Rough figures, taken from calculations and perturbed at random

Crystal & Space group & System & Theory & Result \\
\hline
GaN & P63mc & Sn migration by the vacancy mechanism, wurtzite, on Ga's site, paired with a vacancy of Ga, charge -2 & approximate hybrid DFT (HSE06) & energy barrier for migration within the (0 0 1) plane 2.71 eV \\
BeO & P63mc & As migration by the interstitial mechanism, wurtzite, charge -1 & approximate DFT (r2SCAN) & migration barrier in all three dimensions 0.91 eV \\